Q: What does ML-DFT (r2SCAN) give for AgBeBO$_{3}$ (R$\bar{3}$) (remark: without LO-TO splitting)?
A: The highest-frequency Γ mode without LO–TO splitting is 1298 cm-1.

Q: What does ML-DFT (r2SCAN) give for Rb$_{2}$SrP$_{2}$O$_{7}$ (C2/c) (remark: without LO-TO splitting)?
A: The highest-frequency Γ mode without LO–TO splitting is 1161 cm-1.

Task: estimate the ML-DFT (r2SCAN) result for Li$_{2}$CAg$_{2}$ (I4/mmm) (remark: without LO-TO splitting).
Answer: highest-frequency Γ mode without LO–TO splitting 1081 cm-1

Q: What does ML-r²SCAN+U give for Co$_{3}$PIrO$_{6}$ (P$\bar{1}$) (remark: without LO-TO splitting)?
A: The highest-frequency Γ mode without LO–TO splitting is 944 cm-1.

Q: What does ML-r²SCAN+U give for BiCoF$_{6}$ (R$\bar{3}$) (remark: without LO-TO splitting)?
A: The highest-frequency Γ mode without LO–TO splitting is 559 cm-1.

Task: estimate the ML-HSEsol result for LiInGe$_{2}$S$_{6}$ (Cc) (remark: without LO-TO splitting).
Answer: highest-frequency Γ mode without LO–TO splitting 457 cm-1

Q: What does ML-DFT (r2SCAN) give for C11H11ClN4O2 (Cc) (remark: without LO-TO splitting)?
A: The highest-frequency Γ mode without LO–TO splitting is 3218 cm-1.

Q: What does ML-r²SCAN+U give for Ca3ZnFeO6 (Ia-3) (remark: without LO-TO splitting)?
A: The highest-frequency Γ mode without LO–TO splitting is 595 cm-1.